1. S22F14 (Fddd): ML-r2SCAN+rVV10 shear modulus 5.2 GPa
2. Rh2IrTa(1 0 2) slab (P4/mmm, #123): ML-RPBE adsorption energy of H by RPBE -0.65 eV
3. Ba3P4 (110) [Fdd2] covered by K3As (10-10) [P63/mmc]: ML-r2SCAN+rVV10 (remark: this method failed a lab check) work of separation 0.58 J/m²
4. KCu4Pt4Rh2O14(0001) slab (P3m1, #156): ML-r²SCAN surface energy 0.57 J/m²
5. CaAg2S2 (I41/amd): ML-r2SCAN+rVV10 formation energy -1.00 eV per atom
6. Ba25Mg4Ir3Pt6Au4 (P42/nmc, #137), neutral Au monovacancy (VAu), gold-rich environment: ML-r²SCAN formation energy 1.37 eV
7. Zr3Nb2Os3 (P63/mcm): ML-r²SCAN bulk modulus 206 GPa
8. amorphous Zr46Hf24Sc18La12 oxide: ML-r2SCAN+rVV10 (remark: a learned potential made the glass) Young's modulus 131 GPa
9. amorphous Zn63Ni37 oxide: ML-r2SCAN+rVV10 (remark: a learned potential made the glass) density 5.55 g/cm³
10. AgPt2S3 (C2/m), Sr on Ag's site: ML-HSE06 (remark: further charges may be stable) transition level above valence band (+1/0) 0.94 eV
11. Cu3VSe4 (100) [P-43m] covered by KLaS2 (10-14) [R-3m]: ML-r2SCAN+rVV10 (remark: this method failed a lab check) work of separation 0.89 J/m²
12. BBi3O6 (I-42m): ML-r²SCAN bulk modulus 84 GPa
13. MoC (11-20) [P-6m2]/AlF3 (0001) [R-3c] interface: ML-r2SCAN+rVV10 with HSE06 band edges (remark: this method failed a lab check) electron barrier 3.45 eV
14. KAlPb5S6O6 (P-1): ML-r²SCAN electron effective mass 0.56 electron masses
15. RbAu(OH)4 (I222, #23): ML-HSE06 estimated band gap 4.33 eV
16. CaPbGe2O7 (C2, #5), O monovacancy (VO): an ML model of the study of a defect (r2SCAN, against HSE06's band edges) (remark: further charges may be stable) defect's formation energy in mid-gap, under the growth that favours it 0.40 eV